Machine-learning estimates, not calculations

## monoclinic HfO2 [P21/c], nearest-neighbour configuration of S on the O sublattice and interstitial C
ML-predicted HSE06 results
complex binding energy for total charge -2: 0.68 eV

## 3C-SiC, single Cl atom replacing C next to P occupying one Si site
ML-predicted HSE06 results
binding energy (positive if they attract) (Cl_C(+1) + P_Si(+1) + e⁻ → Cl_C–P_Si(+1)): 0.79 eV